Machine-learning estimates, not calculations

ML-HSE06 gives the Fe_Hf-W_Hf pair in monoclinic HfO2 in P21/c (remark: shallow levels aren't counted) a ε(+3/+2) measured down from the conduction band edge of 5.43 eV.